Surrogate-model predictions

β-Si₃N₄ [P6₃/m], Zn_Si-Al_Si pair / ML-HSE06 hybrid DFT (remark: shallow levels aren't counted) / ε(-/2-) − Ev 1.32 eV
antiferrodistortive SrTiO₃, Mnᵢ-Y_Ti pair / ML-predicted HSE06 hybrid DFT (remark: shallow levels aren't counted) / ε(3+/2+) − Ev 1.16 eV
hexagonal La₂O₃ [P3̄m1], C_O-Be_La pair / ML-predicted HSE06 hybrid DFT / pairing energy for Be_La (q = -1) + C_O (q = +6) ⇌ (Be_La–C_O) (q = +5) (> 0 is attractive) 2.96 eV
wurtzite GaN [P63mc], Mg on Ga's site next to Si on N's site / ML-predicted HSE06 hybrid DFT (remark: shallow levels aren't counted) / ε(5+/4+) − Ev 0.4 eV
monoclinic HfO₂ [P2₁/c], Hf_O-Al_Hf pair / estimated HSE06 hybrid DFT (remark: shallow levels aren't counted) / ε(5+/3+) − Ev 2.35 eV
GaAs, F_As-Ca_Ga pair / ML-estimated HSE06 hybrid DFT / pairing energy for neutral defects (> 0 is attractive) 2.35 eV
InP, Sc_In-Li_In pair / surrogate HSE06 hybrid DFT / pairing energy for Li_In (q = 0) + Sc_In (q = 0) ⇌ (Li_In–Sc_In) (q = 0) (> 0 is attractive) 0.09 eV
Si, Siᵢ-Cuᵢ pair / ML-estimated HSE06 hybrid DFT (remark: shallow levels aren't counted) / ε(+/0) − Ev 0.46 eV
TaN [P6̄m2], vacancy-assisted diffusion of substitutional As on Ta sites, WC-type / ML-r2SCAN meta-GGA / migration barrier 3.2 eV
rutile GeO₂, Sc_Ge-Sb_Ge pair / estimated HSE06 hybrid DFT (remark: shallow levels aren't counted) / ε(+/0) − Ev 0.21 eV
CdTe, interstitial Br (Brᵢ) diffusion, 1- charge state / ML-predicted r2SCAN meta-GGA / migration barrier 0.82 eV
theta-Al₂O₃ [C2/m], Feᵢ-Hf_Al pair / estimated HSE06 hybrid DFT / pairing energy for Fermi level at the conduction band minimum (> 0 is attractive) 0.94 eV
BAs [F4̄3m], interstitial Si (Siᵢ) diffusion, zinc-blende, 2- charge state / ML-estimated HSE06 hybrid DFT / migration barrier 1.56 eV
sinoite (Si₂N₂O), P_Si-Ge_Si pair / ML-predicted HSE06 hybrid DFT (remark: shallow levels aren't counted) / ε(-/3-) − Ev 5.93 eV
AlAs, In_Al-C_Al pair / ML-HSE06 hybrid DFT / pairing energy for C_Al (q = +1) + In_Al (q = 0) ⇌ (C_Al–In_Al) (q = +1) (> 0 is attractive) 0.19 eV
beta-Ga₂O₃ [C2/m], Na_Ga-Mo_Ga pair / surrogate HSE06 hybrid DFT / pairing energy for Mo_Ga (q = +2) + Na_Ga (q = -1) ⇌ (Mo_Ga–Na_Ga) (q = +1) (> 0 is attractive) 2.25 eV